Output of a DFT surrogate for possibly hypothetical materials (not first-principles results)

When the CaSn$_{0.5}$Zr$_{0.5}$O$_{3}$–Sr$_{0.5}$Ca$_{0.5}$Sn$_{0.25}$Ti$_{0.75}$O$_{3}$ heterointerface on Ca$_{0.5}$Pb$_{0.5}$SnO$_{3}$(001) is calculated with an ML model of a dielectric-dependent hybrid+SOC (remark: this method failed a lab check), the valence-band edge of CaZr$_{0.5}$Sn$_{0.5}$O$_{3}$ above that of Sr$_{0.5}$Ca$_{0.5}$Sn$_{0.25}$Ti$_{0.75}$O$_{3}$ is -0.63 eV.

We ran an ML model of a dielectric-dependent hybrid+SOC on the KSb$_{0.25}$Ta$_{0.75}$O$_{3}$–SrSn$_{0.25}$Hf$_{0.75}$O$_{3}$ heterointerface on SrHf$_{0.75}$Sn$_{0.25}$O$_{3}$(001) (remark: this method failed a lab check) and found that its valence-band edge of KTa$_{0.75}$Sb$_{0.25}$O$_{3}$ above that of SrHf$_{0.75}$Sn$_{0.25}$O$_{3}$ is 0.33 eV.

When the Bi$_{0.5}$La$_{0.5}$GaO$_{3}$–CaSn$_{0.75}$Hf$_{0.25}$O$_{3}$ heterointerface on Ba$_{0.5}$Sr$_{0.5}$TiO$_{3}$(001) is calculated with an ML model of a dielectric-dependent hybrid+SOC (remark: this method failed a lab check), the valence-band edge of La$_{0.5}$Bi$_{0.5}$GaO$_{3}$ above that of CaHf$_{0.25}$Sn$_{0.75}$O$_{3}$ is 1.34 eV.

We ran an ML model of a dielectric-dependent hybrid+SOC on La0.5Bi0.5Al0.5Sc0.5O3/PbTiO3 on KTa0.5Nb0.5O3(001) (remark: this method failed a lab check) and found that its valence-band edge of La$_{0.5}$Bi$_{0.5}$Al$_{0.5}$Sc$_{0.5}$O$_{3}$ above that of PbTiO$_{3}$ is -0.48 eV.

We ran an ML model of a dielectric-dependent hybrid+SOC on the Ca$_{0.5}$Sr$_{0.5}$SnO$_{3}$–BaSnO$_{3}$ heterointerface on Sr$_{0.5}$Pb$_{0.5}$Zr$_{0.5}$Sn$_{0.5}$O$_{3}$(001) (remark: this method failed a lab check) and found that its valence-band edge of Sr$_{0.5}$Ca$_{0.5}$SnO$_{3}$ above that of BaSnO$_{3}$ is -0.10 eV.

We ran an ML model of a dielectric-dependent hybrid+SOC on the NaTaO$_{3}$–AgSb$_{0.5}$Ta$_{0.5}$O$_{3}$ heterointerface on NaNbO$_{3}$(001) (remark: this method failed a lab check) and found that its valence-band edge of NaTaO$_{3}$ above that of AgTa$_{0.5}$Sb$_{0.5}$O$_{3}$ is -0.77 eV.

We ran an ML model of a dielectric-dependent hybrid+SOC on the KSb$_{0.75}$Nb$_{0.25}$O$_{3}$–K$_{0.5}$Ag$_{0.5}$Ta$_{0.75}$Sb$_{0.25}$O$_{3}$ heterointerface on GdScO$_{3}$(001) (remark: this method failed a lab check) and found that its valence-band edge of KNb$_{0.25}$Sb$_{0.75}$O$_{3}$ above that of K$_{0.5}$Ag$_{0.5}$Ta$_{0.75}$Sb$_{0.25}$O$_{3}$ is -0.40 eV.

We ran an ML model of a dielectric-dependent hybrid+SOC on the PbTiO$_{3}$–AgSbO$_{3}$ heterointerface on Ba$_{0.5}$Pb$_{0.5}$TiO$_{3}$(001) (remark: this method failed a lab check) and found that its valence-band edge of PbTiO$_{3}$ above that of AgSbO$_{3}$ is 0.50 eV.

When BaZr0.75Ti0.25O3/Ba0.5Sr0.5HfO3 on NdScO3(001) is calculated with an ML model of a dielectric-dependent hybrid+SOC (remark: this method failed a lab check), the valence-band edge of BaZr$_{0.75}$Ti$_{0.25}$O$_{3}$ above that of Ba$_{0.5}$Sr$_{0.5}$HfO$_{3}$ is 0.24 eV.

When the LaScO$_{3}$–SrSn$_{0.75}$Hf$_{0.25}$O$_{3}$ heterointerface on NdScO$_{3}$(001) is calculated with an ML model of a dielectric-dependent hybrid+SOC (remark: this method failed a lab check), the valence-band edge of LaScO$_{3}$ above that of SrHf$_{0.25}$Sn$_{0.75}$O$_{3}$ is 0.66 eV.

We ran an ML model of a dielectric-dependent hybrid+SOC on the La$_{0.5}$Y$_{0.5}$Al$_{0.5}$In$_{0.5}$O$_{3}$–Ag$_{0.5}$Na$_{0.5}$NbO$_{3}$ heterointerface on SrSnO$_{3}$(001) (remark: this method failed a lab check) and found that its valence-band edge of La$_{0.5}$Y$_{0.5}$Al$_{0.5}$In$_{0.5}$O$_{3}$ above that of Na$_{0.5}$Ag$_{0.5}$NbO$_{3}$ is -0.78 eV.

We ran an ML model of a dielectric-dependent hybrid+SOC on the KTaO$_{3}$–BaGe$_{0.75}$Ti$_{0.25}$O$_{3}$ heterointerface on PbHfO$_{3}$(001) (remark: this method failed a lab check) and found that its valence-band edge of KTaO$_{3}$ above that of BaTi$_{0.25}$Ge$_{0.75}$O$_{3}$ is -0.17 eV.

When the CaSnO$_{3}$–PbSn$_{0.75}$Hf$_{0.25}$O$_{3}$ heterointerface on KTaO$_{3}$(001) is calculated with an ML model of a dielectric-dependent hybrid+SOC (remark: this method failed a lab check), the valence-band edge of CaSnO$_{3}$ above that of PbHf$_{0.25}$Sn$_{0.75}$O$_{3}$ is -1.29 eV.

When β-AlIn0.25Ga0.75O3/β-Al1.5Ga0.5O3 on β-Ga2O3(−201) is calculated with an ML model of a dielectric-dependent hybrid+SOC (remark: this method failed a lab check), the valence-band edge of β-AlIn$_{0.25}$Ga$_{0.75}$O$_{3}$ above that of β-Al$_{1.5}$Ga$_{0.5}$O$_{3}$ is 0.33 eV.

We ran an ML model of a dielectric-dependent hybrid+SOC on the Ag$_{0.5}$K$_{0.5}$NbO$_{3}$–Pb$_{0.5}$Ba$_{0.5}$TiO$_{3}$ heterointerface on Ba$_{0.5}$Pb$_{0.5}$GeO$_{3}$(001) (remark: this method failed a lab check) and found that its valence-band edge of K$_{0.5}$Ag$_{0.5}$NbO$_{3}$ above that of Ba$_{0.5}$Pb$_{0.5}$TiO$_{3}$ is -0.54 eV.

We ran an ML model of a dielectric-dependent hybrid+SOC on the Y$_{0.5}$La$_{0.5}$ScO$_{3}$–K$_{0.5}$Na$_{0.5}$Ta$_{0.5}$Nb$_{0.5}$O$_{3}$ heterointerface on SrTiO$_{3}$(001) (remark: this method failed a lab check) and found that its valence-band edge of La$_{0.5}$Y$_{0.5}$ScO$_{3}$ above that of K$_{0.5}$Na$_{0.5}$Ta$_{0.5}$Nb$_{0.5}$O$_{3}$ is 0.12 eV.

We ran an ML model of a dielectric-dependent hybrid+SOC on the CaZrO$_{3}$–AgSb$_{0.25}$Nb$_{0.75}$O$_{3}$ heterointerface on SrTiO$_{3}$(001) (remark: this method failed a lab check) and found that its valence-band edge of CaZrO$_{3}$ above that of AgNb$_{0.75}$Sb$_{0.25}$O$_{3}$ is -1.02 eV.

When β-Al0.75In0.25GaO3/β-Al0.25In0.5Ga1.25O3 on β-Ga2O3(010) is calculated with an ML model of a dielectric-dependent hybrid+SOC (remark: this method failed a lab check), the valence-band edge of β-Al$_{0.75}$In$_{0.25}$GaO$_{3}$ above that of β-Al$_{0.25}$In$_{0.5}$Ga$_{1.25}$O$_{3}$ is -0.13 eV.

We ran an ML model of a dielectric-dependent hybrid+SOC on NaTa0.5Sb0.5O3/BiAl0.25Sc0.75O3 on LSAT(001) (remark: this method failed a lab check) and found that its valence-band edge of NaTa$_{0.5}$Sb$_{0.5}$O$_{3}$ above that of BiAl$_{0.25}$Sc$_{0.75}$O$_{3}$ is -1.67 eV.

When the PbTiO$_{3}$–LaSc$_{0.25}$Al$_{0.75}$O$_{3}$ heterointerface on BiGa$_{0.75}$In$_{0.25}$O$_{3}$(001) is calculated with an ML model of a dielectric-dependent hybrid+SOC (remark: this method failed a lab check), the valence-band edge of PbTiO$_{3}$ above that of LaAl$_{0.75}$Sc$_{0.25}$O$_{3}$ is 1.14 eV.

When the Ba$_{0.5}$Ca$_{0.5}$Zr$_{0.5}$Hf$_{0.5}$O$_{3}$–Ba$_{0.5}$Sr$_{0.5}$Zr$_{0.25}$Hf$_{0.75}$O$_{3}$ heterointerface on Ba$_{0.5}$Ca$_{0.5}$Zr$_{0.5}$Hf$_{0.5}$O$_{3}$(001) is calculated with an ML model of a dielectric-dependent hybrid+SOC (remark: this method failed a lab check), the valence-band edge of Ba$_{0.5}$Ca$_{0.5}$Zr$_{0.5}$Hf$_{0.5}$O$_{3}$ above that of Ba$_{0.5}$Sr$_{0.5}$Zr$_{0.25}$Hf$_{0.75}$O$_{3}$ is 0.00 eV.

We ran an ML model of a dielectric-dependent hybrid+SOC on the Ca$_{0.5}$Sr$_{0.5}$TiO$_{3}$–SrGeO$_{3}$ heterointerface on YAl$_{0.5}$Sc$_{0.5}$O$_{3}$(001) (remark: this method failed a lab check) and found that its valence-band edge of Sr$_{0.5}$Ca$_{0.5}$TiO$_{3}$ above that of SrGeO$_{3}$ is 0.10 eV.

We ran an ML model of a dielectric-dependent hybrid+SOC on the SrSnO$_{3}$–KTaO$_{3}$ heterointerface on KTaO$_{3}$(001) (remark: this method failed a lab check) and found that its valence-band edge of SrSnO$_{3}$ above that of KTaO$_{3}$ is -0.44 eV.

We ran an ML model of a dielectric-dependent hybrid+SOC on Ba0.5Pb0.5HfO3/LaSc0.25In0.75O3 on KNbO3(001) (remark: this method failed a lab check) and found that its valence-band edge of Ba$_{0.5}$Pb$_{0.5}$HfO$_{3}$ above that of LaSc$_{0.25}$In$_{0.75}$O$_{3}$ is 0.36 eV.

We ran an ML model of a dielectric-dependent hybrid+SOC on β-Al1.5In0.25Ga0.25O3/β-Al0.5In0.25Ga1.25O3 on β-Al0.75In0.5Ga0.75O3(010) (remark: this method failed a lab check) and found that its valence-band edge of β-Al$_{1.5}$In$_{0.25}$Ga$_{0.25}$O$_{3}$ above that of β-Al$_{0.5}$In$_{0.25}$Ga$_{1.25}$O$_{3}$ is -0.30 eV.

When BaSnO3/Ca0.5Pb0.5SnO3 on SrZrO3(001) is calculated with an ML model of a dielectric-dependent hybrid+SOC (remark: this method failed a lab check), the valence-band edge of BaSnO$_{3}$ above that of Ca$_{0.5}$Pb$_{0.5}$SnO$_{3}$ is -1.07 eV.

We ran an ML model of a dielectric-dependent hybrid+SOC on Na0.5Ag0.5TaO3/Ba0.5Sr0.5Zr0.25Ti0.75O3 on BaTiO3(001) (remark: this method failed a lab check) and found that its valence-band edge of Na$_{0.5}$Ag$_{0.5}$TaO$_{3}$ above that of Ba$_{0.5}$Sr$_{0.5}$Zr$_{0.25}$Ti$_{0.75}$O$_{3}$ is 0.28 eV.

We ran an ML model of a dielectric-dependent hybrid+SOC on β-Al0.75In0.25GaO3/β-Al0.5Ga1.5O3 on β-Al1.25Ga0.75O3(001) (remark: this method failed a lab check) and found that its valence-band edge of β-Al$_{0.75}$In$_{0.25}$GaO$_{3}$ above that of β-Al$_{0.5}$Ga$_{1.5}$O$_{3}$ is 0.02 eV.

When the β-Al$_{0.25}$In$_{0.5}$Ga$_{1.25}$O$_{3}$–β-Ga$_{1.75}$In$_{0.25}$O$_{3}$ heterointerface on β-Al$_{1.5}$In$_{0.5}$O$_{3}$(001) is calculated with an ML model of a dielectric-dependent hybrid+SOC (remark: this method failed a lab check), the valence-band edge of β-Al$_{0.25}$In$_{0.5}$Ga$_{1.25}$O$_{3}$ above that of β-In$_{0.25}$Ga$_{1.75}$O$_{3}$ is 0.17 eV.

When the Ca$_{0.5}$Ba$_{0.5}$HfO$_{3}$–Bi$_{0.5}$La$_{0.5}$LuO$_{3}$ heterointerface on KTaO$_{3}$(001) is calculated with an ML model of a dielectric-dependent hybrid+SOC (remark: this method failed a lab check), the valence-band edge of Ba$_{0.5}$Ca$_{0.5}$HfO$_{3}$ above that of La$_{0.5}$Bi$_{0.5}$LuO$_{3}$ is -1.55 eV.

When β-Ga2O3/β-Al1.5In0.5O3 on β-Al0.25Ga1.75O3(−201) is calculated with an ML model of a dielectric-dependent hybrid+SOC (remark: this method failed a lab check), the valence-band edge of β-Ga$_{2}$O$_{3}$ above that of β-Al$_{1.5}$In$_{0.5}$O$_{3}$ is 0.03 eV.

We ran an ML model of a dielectric-dependent hybrid+SOC on the β-Ga$_{1.25}$Al$_{0.75}$O$_{3}$–β-Ga$_{1.75}$In$_{0.25}$O$_{3}$ heterointerface on β-Al$_{1.5}$In$_{0.5}$O$_{3}$($\bar{2}$01) (remark: this method failed a lab check) and found that its valence-band edge of β-Al$_{0.75}$Ga$_{1.25}$O$_{3}$ above that of β-In$_{0.25}$Ga$_{1.75}$O$_{3}$ is -0.23 eV.